Estimates for ideal, clean interfaces

{"formula": "Rh(111) on N-ended Ti3AlN(111) (antiperovskite structure)", "xc": "surrogate r²SCAN+rVV10", "remark": "this method has passed no lab check, and failed one on pairs that react", "work of separation [J/m2]": 4.4}
{"formula": "Pa-3 MgTe2(100) on P-31m CdAs2O6(10-12)", "xc": "surrogate r²SCAN+rVV10", "work of separation [J/m2]": 1}
{"formula": "VB(010)/YbPd(111) interface", "xc": "surrogate r²SCAN+rVV10", "work of separation [J/m2]": 3.4}
{"formula": "Co2Si(100)/RbBr(110) interface", "xc": "surrogate r²SCAN+rVV10", "remark": "this method failed a lab check: work of separation", "work of separation [J/m2]": 0.8}
{"formula": "PdHg(110)/Zn(0001) interface", "xc": "surrogate r²SCAN+rVV10", "work of separation [J/m2]": 1.7}
{"formula": "R-3m PtTe(0001) on C2/m Al2O3(100)", "xc": "surrogate r²SCAN+rVV10", "remark": "this method failed a lab check: work of separation", "work of separation [J/m2]": 0.3}
{"formula": "P63/mmc Mg(0001) on P63/mmc RhTe(10-11)", "xc": "surrogate r²SCAN+rVV10", "work of separation [J/m2]": 1.9}
{"formula": "HfRu(110)/MoSe2(0001) interface", "xc": "surrogate r²SCAN+rVV10", "remark": "this method failed a lab check: work of separation", "work of separation [J/m2]": 1.4}
{"formula": "MoB2(10-11)/Cu2GeTe3(010) interface", "xc": "surrogate r²SCAN+rVV10", "work of separation [J/m2]": 2.1}
{"formula": "NbGe2(10-10)/MgCu2(100) interface", "xc": "surrogate r²SCAN+rVV10", "work of separation [J/m2]": 2.7}
{"formula": "ThRh3(110)/CoGe(110) interface", "xc": "surrogate r²SCAN+rVV10", "work of separation [J/m2]": 4.1}
{"formula": "R-3m KErS2(0001) on R-3 CrI3(0001)", "xc": "surrogate r²SCAN+rVV10", "work of separation [J/m2]": 0.3}
{"formula": "Cmcm LaRh(010) on R-3m NaInS2(10-14)", "xc": "surrogate r²SCAN+rVV10", "remark": "this method failed a lab check: work of separation", "work of separation [J/m2]": 1.3}
{"formula": "Pnma Ir2Si(001) on Pm-3m HoMg(100)", "xc": "surrogate r²SCAN+rVV10", "work of separation [J/m2]": 4.1}
{"formula": "ZrPtGe(100)/SrPd2(100) interface", "xc": "surrogate r²SCAN+rVV10", "work of separation [J/m2]": 3}
{"formula": "I-42d CuAlSe2(101) on I4/mmm Sr2ZnN2(001)", "xc": "surrogate r²SCAN+rVV10", "work of separation [J/m2]": 0.6}
{"formula": "P63/mmc Tm(0001) on Im-3m Nb(110)", "xc": "surrogate r²SCAN+rVV10", "work of separation [J/m2]": 3.2}
{"formula": "TiGe2(111)/V3Sn(100) interface", "xc": "surrogate r²SCAN+rVV10", "work of separation [J/m2]": 3.4}
{"formula": "Fm-3m YH2(110) on Fd-3m LiZn(111)", "xc": "surrogate r²SCAN+rVV10", "work of separation [J/m2]": 1.4}
{"formula": "LuPd(100)/TmMg(100) interface", "xc": "surrogate r²SCAN+rVV10", "work of separation [J/m2]": 3}
{"formula": "PrMg(110)/Ti3B4(001) interface", "xc": "surrogate r²SCAN+rVV10", "work of separation [J/m2]": 2}
{"formula": "HoAs(100)/V2GaC(0001) interface", "xc": "surrogate r²SCAN+rVV10", "work of separation [J/m2]": 2.7}
{"formula": "NaYS2(0001)/SrZn2P2(0001) interface", "xc": "surrogate r²SCAN+rVV10", "work of separation [J/m2]": 0.8}
{"formula": "CuBS2(103)/BeS(110) interface", "xc": "surrogate r²SCAN+rVV10", "work of separation [J/m2]": 0.5}